Properties predicted by machine learning for materials that may not exist (not simulated directly).

[ML-r2SCAN+U] MnCrGe2F9 (space group Pmm2): rigidity modulus = 12.4 GPa
[an ML model of the study of adsorption in HSE06 (starting from r2SCAN's structures)] ordered MnTe0.5Se1.5 (space group Cm), (11-1) surface plane: energy of nitrogen adsorption with the Heyd–Scuseria–Ernzerhof (HSE06) functional = 1.70 eV
[ML-HSE06+SOC] In0.625Ga0.375P/MgS interface (substrate: GaAs(110)) (remark: this method failed a lab check): conduction band offset of MgS with respect to In0.625Ga0.375P = 0.57 eV
[ML-HSE06] Cs2K5O2Cl3 (space group I4/mmm): predicted energy gap = 2.30 eV